Neural-network predictions for possibly hypothetical materials (not calculations).

Compound; Space group; Case; Theory; Remark; Result
amorphous As66Ge5Se29; -; -; ML-r2SCAN+rVV10; a learned potential made the glass; mass density (ρ) 4.59 g/cm^3
P-6m2 WN(0001) on Fm-3m GeTe(100); -; -; ML-r2SCAN+rVV10 with HSE06 band edges; this method failed a lab check; n-type Schottky barrier 0.27 eV
Zn2GeTiN4; I-4; Ga on Ti's site; ML-r2SCAN with HSE06 band edges; further charges may be stable; (0/-) thermodynamic transition level above the valence band edge 0.53 eV
CaPt4In6; I-42m; -; ML-r²SCAN; -; predicted energy gap 0.00 eV